Surrogate-model predictions

Within ML-predicted HSE06, Ag on Si's site next to interstitial N in c-Si is found to have a fixed-charge binding energy (q = +1) of 1.16 eV. N substituting for O next to Zn on the Zr site in HfZrO4 in Pc (an ordered alloy) was studied in estimated HSE06, where its binding energy with pair and constituents neutral equals 3.1 eV. The Si_Ga-Fe_i pair in In0.5Ga0.5As, with In and Ga in alternate (001) planes (the real alloy is mostly random) was studied in ML-HSE06, where its binding energy (positive if they attract) (Fermi level at the conduction band's bottom) equals 0.06 eV. In replacing a B atom next to O substituting for N in h-BN in P63/mmc was studied in ML-predicted HSE06, where its stabilization energy of the pair in In_B(0) + O_N(+1) → In_B–O_N(+1) equals 1.55 eV. Within estimated HSE06, the 1NN complex of the Li-on-Si substitution with one Na atom in an interstitial position in low quartz (SiO2) is found to have a binding energy at E_F = the conduction band's bottom of 1.52 eV. The nearest-neighbour pair of substitutional Si on the O site and substitutional La on the Al site in alpha-Al2O3 in R-3c was studied in surrogate HSE06, where its binding energy of the +4 complex equals 2.06 eV. Within ML-estimated HSE06, N on Ge's site next to interstitial Cu in diamond-cubic Ge in Fd-3m is found to have a binding energy (positive if they attract) (N_Ge(-1) + Cu_i(+1) → N_Ge–Cu_i(0)) of 1.11 eV. Within surrogate HSE06, a single H interstitial directly beside the Te_Se substitutional defect in zinc-blende ZnSe is found to have a neutral binding energy of 0.08 eV. Within ML-estimated HSE06, S on C's site next to interstitial Li in diamond is found to have a pair binding energy at total charge +1 of 1.78 eV. In on La's site next to Zn on Al's site in rhombohedral LaAlO3 was studied in surrogate HSE06, where its fixed-charge binding energy for In_La(0) + Zn_Al(0) → In_La–Zn_Al(0) equals 0.23 eV. Within estimated HSE06, a complex of Ni substituting for Si and one Na atom in place of a host Hf atom at nearest-neighbour separation in HfSiO4 in I41/amd is found to have an energy gain upon Na_Hf(0) + Ni_Si(+1) → Na_Hf–Ni_Si(+1) of 1.45 eV. Within surrogate HSE06, a complex of Te occupying one N site and one P atom in place of a host Si atom at nearest-neighbour separation in β-Si3N4 is found to have a binding energy (attraction positive) for P_Si(-3) + Te_N(-1) → P_Si–Te_N(-4) of 1.76 eV. A vacant Ga site beside a Cl_N substitution in wurtzite GaN was studied in surrogate HSE06, where its energy gain upon Cl_N(+2) + v_Ga(-3) → Cl_N–v_Ga(-1) equals 4.7 eV. Within estimated HSE06, Mo occupying one Ga site with the S_O substitutional defect as its nearest neighbour in β-Ga2O3 is found to have a pair binding energy (Mo_Ga(+1) + S_O(0) → Mo_Ga–S_O(+1)) of -0.03 eV. Within ML-predicted HSE06, La on Ga's site next to a vacancy of Ga in zinc-blende GaAs is found to have a binding energy of the complex formed via La_Ga(0) + v_Ga(-1) → La_Ga–v_Ga(-1) of 0.67 eV. One B atom in place of a host Ge atom with substitutional Cd on the Ge site as its nearest neighbour in zinc-blende SiGe (an ordered alloy) was studied in estimated HSE06, where its binding energy (positive if they attract) (B_Ge(-1) + Cd_Ge(0) → B_Ge–Cd_Ge(-1)) equals 0.24 eV.